Machine-learning estimates for possibly hypothetical materials (not calculations).

ML-DFT (r2SCAN) run on TlPbAsSe4 (Pna2_1) finished: r2SCAN gap without the coupling = 1.2 eV
ML-DFT (r2SCAN) run on CsLiTlF5 (R3m) finished: r2SCAN gap without the coupling = 3.7 eV
ML-DFT (r2SCAN) run on Mn2ZnWN4 (Pmn2_1) finished: r2SCAN gap without the coupling = 1.7 eV
ML-DFT (r2SCAN) run on CaB4Se7 (Pmn2_1) finished: r2SCAN gap without the coupling = 2.6 eV
ML-DFT (r2SCAN) run on PbSe2O4 (P6_3) finished: r2SCAN gap without the coupling = 3.6 eV
ML-DFT (r2SCAN) run on CdGa2PdCl3 (Cmcm) finished: r2SCAN gap without the coupling = 0.4 eV
ML-DFT (r2SCAN) run on Ra2NCl (R-3m) finished: r2SCAN gap without the coupling = 1.1 eV
ML-DFT (r2SCAN) run on Bi3Li3MnS8 (R-3m) finished: r2SCAN gap without the coupling = 0.6 eV
ML-DFT (r2SCAN) run on MgAlF5 (C2/c) finished: r2SCAN gap without the coupling = 8.2 eV
ML-DFT (r2SCAN) run on Rb3OI (P6_3/mmc) finished: r2SCAN gap without the coupling = 1.4 eV
ML-DFT (r2SCAN) run on AgTa2AsS10 (C2/c) finished: r2SCAN gap without the coupling = 1.3 eV
ML-DFT (r2SCAN) run on SrLaAgS3 (Pbam) finished: r2SCAN gap without the coupling = 2.1 eV
ML-DFT (r2SCAN) run on Y2FeO4 (Pbca) finished: r2SCAN gap without the coupling = 1.5 eV
ML-DFT (r2SCAN) run on Cs2KNbTe4 (I-42m) finished: r2SCAN gap without the coupling = 1.4 eV
ML-DFT (r2SCAN) run on Sr2BeAs2 (Ibam) finished: r2SCAN gap without the coupling = 1.2 eV
ML-DFT (r2SCAN) run on C12H15NO5S (P21) finished: r2SCAN gap without the coupling = 4.4 eV
ML-DFT (r2SCAN) run on Ge16H12N3O4Re (P-1) finished: r2SCAN gap without the coupling = 1.3 eV
ML-DFT (r2SCAN) run on C2H7N4RbO2 (Pnma) finished: r2SCAN gap without the coupling = 5.2 eV
ML-DFT (r2SCAN) run on Cs2SiSe2S (C2/m) finished: r2SCAN gap without the coupling = 3.0 eV
ML-DFT (r2SCAN) run on Rb4Nb2O7 (C2/m) finished: r2SCAN gap without the coupling = 4.5 eV
ML-DFT (r2SCAN) run on K2HgSnSe4 (I-4) finished: r2SCAN gap without the coupling = 1.6 eV
ML-DFT (r2SCAN) run on Rb3LiBe2H8 (P-3m1) finished: r2SCAN gap without the coupling = 5.0 eV
ML-DFT (r2SCAN) run on C8Ga5NO3 (P2_1/c) finished: r2SCAN gap without the coupling = 1.3 eV
ML-DFT (r2SCAN) run on Rb2Sn2Ge3Sb4P4 (P-1) finished: r2SCAN gap without the coupling = 0.7 eV
ML-DFT (r2SCAN) run on YTlF6 (Fm-3m) finished: r2SCAN gap without the coupling = 4.8 eV
ML-DFT (r2SCAN) run on CrAg2Br3O2F (C2/m) finished: r2SCAN gap without the coupling = 0.3 eV
ML-DFT (r2SCAN) run on CdGa2S2Se2 (P1) finished: r2SCAN gap without the coupling = 2.2 eV
ML-DFT (r2SCAN) run on Li2SrTa2O7 (P1) finished: r2SCAN gap without the coupling = 3.3 eV
ML-DFT (r2SCAN) run on Cs2K5Ba3B3Br2O10 (P21/c) finished: r2SCAN gap without the coupling = 3.8 eV
ML-DFT (r2SCAN) run on CuIn5S8 (P-42m) finished: r2SCAN gap without the coupling = 0.7 eV
ML-DFT (r2SCAN) run on ScAl3As4 (P-43m) finished: r2SCAN gap without the coupling = 1.8 eV
ML-DFT (r2SCAN) run on UBe17VO21 (C2/m) finished: r2SCAN gap without the coupling = 1.1 eV